These calculated values have been blurred a little, so none is exact.

Result for the β-Al1.25Ga0.75O3/β-Al0.25In0.5Ga1.25O3 heterojunction (substrate: β-Ga2O3(010)), approximate dielectric-dependent hybrid + SOC level, conduction band offset Ec(second layer) − Ec(first layer): about -1.49 eV.
The value we adopt for the approximate HSE06 + SOC conduction band offset Ec(second layer) − Ec(first layer) of In0.375Al0.625As/GaAs0.3125Sb0.6875 on InP(001) is 0.24 eV.
This section concerns the InP/InAs0.125P0.875 heterojunction (substrate: InAs0.125P0.875(001)), whose conduction band offset Ec(second layer) − Ec(first layer) in approximate HSE06 + SOC is about -0.20 eV.
Within the approximate HSE06 + SOC approximation, the conduction band offset Ec(second layer) − Ec(first layer) for Si0.375Ge0.53125Sn0.09375/Si0.125Ge0.875 on Ge(001) takes the value -0.12 eV.
Modelling the In0.8125Ga0.1875As0.4375Sb0.5625/AlSb heterojunction (substrate: In0.875Ga0.125As(001)) with approximate HSE06 + SOC, one finds that the conduction band offset Ec(second layer) − Ec(first layer) is about 0.95 eV.
Turning to the Al0.875Ga0.125Sb/AlAs0.125Sb0.875 heterojunction (substrate: GaSb(001)), the approximate HSE06 + SOC conduction band offset Ec(second layer) − Ec(first layer) amounts to about -0.05 eV.
Method: approximate HSE06 + SOC; property: conduction band offset Ec(second layer) − Ec(first layer); structure: the In0.375Al0.625Sb/AlSb heterojunction (substrate: In0.375Al0.625Sb(110)); value: about 0.14 eV.
Q: What is the approximate HSE06 + SOC conduction band offset Ec(second layer) − Ec(first layer) for In0.1875Ga0.8125As0.5Sb0.5/Hg0.375Zn0.3125Mg0.3125S0.875Te0.125 on InP(110) (remark: this method failed a lab check: barrier for electrons)? A: -0.4 eV.
Going by approximate HSE06 + SOC, the conduction band offset Ec(second layer) − Ec(first layer) for In0.0625Al0.625Ga0.3125As0.8125P0.1875/In0.125Al0.0625Ga0.8125As on GaAs(001) should be about -0.13 eV.
Going by approximate HSE06 + SOC, the conduction band offset Ec(second layer) − Ec(first layer) for Al0.0625Ga0.9375As/Al0.5625Ga0.4375As on GaAs(001) should be about 0.16 eV.
The approximate HSE06 + SOC data give the conduction band offset Ec(second layer) − Ec(first layer) for the Al0.3125Ga0.6875As/In0.0625Al0.9375As heterojunction (substrate: Al0.25Ga0.75As(001)) as about 0.0 eV.
At the approximate HSE06 + SOC level, the conduction band offset Ec(second layer) − Ec(first layer) for the GaP0.25Sb0.75/ZnSe0.625Te0.375 heterojunction (substrate: InP(110)) (remark: this method failed a lab check: barrier for electrons) is -0.08 eV.
For the conduction band offset Ec(second layer) − Ec(first layer) for the InP0.625Sb0.375/In0.75Ga0.25As heterojunction (substrate: InAs(001)), the approximate HSE06 + SOC value is about -0.42 eV.
Our approximate dielectric-dependent hybrid + SOC estimate of the conduction band offset Ec(second layer) − Ec(first layer) for the BaHf0.75Ge0.25O3/PbHfO3 heterojunction (substrate: PbHfO3(001)) (remark: this method failed a lab check: barrier for electrons) is -1.44 eV.
Our approximate HSE06 + SOC estimate of the conduction band offset Ec(second layer) − Ec(first layer) for the Si0.875Sn0.125/Ge heterojunction (substrate: Si0.25Ge0.75(001)) is 0.45 eV.
Property: conduction band offset Ec(second layer) − Ec(first layer); system: the Si0.625Ge0.375/Si0.875Ge0.125 heterojunction (substrate: Si(110)); approximate HSE06 + SOC value: 0.0 eV.
This section concerns GaAs0.3125Sb0.6875/AlSb on GaSb(001), whose conduction band offset Ec(second layer) − Ec(first layer) in approximate HSE06 + SOC is about 0.7 eV.
